Estimates for ideal, clean interfaces

Formula  Theory  Remark  Result
Na (111) on HfMo2 (111)  ML-estimated r2SCAN+rVV10  -  work of separation (WoS) 1.62 J m⁻²
I4/m Ti5Se4(110) on P63/mmc Sr(10-10)  ML-estimated r2SCAN+rVV10  -  work of separation (WoS) 1.23 J m⁻²
ScNbO4 (010) on CaMg2N2 (10-11)  ML-estimated r2SCAN+rVV10  -  work of separation (WoS) 1.16 J m⁻²
Cd (10-10) on NbP (001)  ML-estimated r2SCAN+rVV10  -  work of separation (WoS) 2.72 J m⁻²
BaPdS2 (010) on SrGa2Te4 (010)  ML-estimated r2SCAN+rVV10  -  work of separation (WoS) 0.71 J m⁻²
Pnma Pt3Ge2(100) on Fm-3m NiSi2(111)  ML-estimated r2SCAN+rVV10  -  work of separation (WoS) 3.28 J m⁻²
PrHg (110) on SiS2 (010)  ML-estimated r2SCAN+rVV10  this method failed a lab check: work of separation  work of separation (WoS) 0.86 J m⁻²
Cu3VSe4 (110) on orthorhombic perovskite BaTiO3 (010)  ML-estimated r2SCAN+rVV10  -  work of separation (WoS) 0.82 J m⁻²
Yb3Si5 (10-11) on SrGa4 (101)  ML-estimated r2SCAN+rVV10  -  work of separation (WoS) 1.81 J m⁻²
P42/mnm TaO2(100) on Pm-3n Mo3Ge(110)  ML-estimated r2SCAN+rVV10  -  work of separation (WoS) 2.46 J m⁻²
PtTe (0001) on Ti2N (111)  ML-estimated r2SCAN+rVV10  -  work of separation (WoS) 2.22 J m⁻²
NbAu2 (11-20) on Hf2Si (101)  ML-estimated r2SCAN+rVV10  -  work of separation (WoS) 3.76 J m⁻²
Pb (001)–BaF2 (110) interface  ML-estimated r2SCAN+rVV10  this method failed a lab check: a work of adhesion's change between two substrates  interfacial cleavage energy 0.27 J m⁻²
Fd-3m YPt2(110) on P2/c GdTaO4(001)  ML-estimated r2SCAN+rVV10  this method failed a lab check: work of separation  work of separation (WoS) 1.81 J m⁻²
NiB (010) on Cs2PbCl6 (100)  ML-estimated r2SCAN+rVV10  this method failed a lab check: work of separation  work of separation (WoS) 0.24 J m⁻²
HfRu (111) on Sr2NI (11-20)  ML-estimated r2SCAN+rVV10  this method failed a lab check: work of separation  work of separation (WoS) 1.56 J m⁻²
ZnSnAs2 (110) on PbF2 (110)  ML-estimated r2SCAN+rVV10  -  work of separation (WoS) 0.74 J m⁻²
NdMg2 (100) on SrNb4O6 (001)  ML-estimated r2SCAN+rVV10  -  work of separation (WoS) 1.99 J m⁻²
Sn (100)–La2SiO5 (−101) interface  ML-estimated r2SCAN+rVV10  this method failed a lab check: a work of adhesion's change between two substrates  interfacial cleavage energy 0.52 J m⁻²
SrHg (110) on Ho (10-10)  ML-estimated r2SCAN+rVV10  -  work of separation (WoS) 1.64 J m⁻²
TiGe2 (010) on LiPb (11-20)  ML-estimated r2SCAN+rVV10  -  work of separation (WoS) 1.14 J m⁻²
TaAs (101) on Ti2C (110)  ML-estimated r2SCAN+rVV10  -  work of separation (WoS) 3.51 J m⁻²
Pm-3m ZrRu(110) on P42/mnm FeF2(101)  ML-estimated r2SCAN+rVV10  this method failed a lab check: work of separation  work of separation (WoS) 2.3 J m⁻²
PaAs2 (001) on Sn (110)  ML-estimated r2SCAN+rVV10  -  work of separation (WoS) 1.13 J m⁻²
Im-3m Cs(100) on C2/m Nb6C5(021)  ML-estimated r2SCAN+rVV10  -  work of separation (WoS) 0.95 J m⁻²
Mo(110) on ReB2(10−10) (rhenium diboride structure)  ML-estimated r2SCAN+rVV10  this method has passed no lab check, and failed one on pairs that react  interfacial cleavage energy 5.61 J m⁻²
TiAl (001) on Ru4Si3 (001)  ML-estimated r2SCAN+rVV10  -  work of separation (WoS) 4.76 J m⁻²
MoC (11-20) on ZnGeN2 (010)  ML-estimated r2SCAN+rVV10  this method failed a lab check: work of separation  work of separation (WoS) 3.04 J m⁻²
Pm-3m ScPt(110) on I-4 BAsO4(100)  ML-estimated r2SCAN+rVV10  this method failed a lab check: work of separation  work of separation (WoS) 2.8 J m⁻²
β-Co (110) on TiGe2 (010)  ML-estimated r2SCAN+rVV10  -  work of separation (WoS) 3.57 J m⁻²
Pd (001)–Pd2Si (10−11) interface  ML-estimated r2SCAN+rVV10  this method has passed no lab check, and failed one on pairs that react  interfacial cleavage energy 3.49 J m⁻²
TiAlN2 (110) [rock salt (100)] on YCuO2 (11-20)  ML-estimated r2SCAN+rVV10  this method failed a lab check: work of separation  work of separation (WoS) 1.67 J m⁻²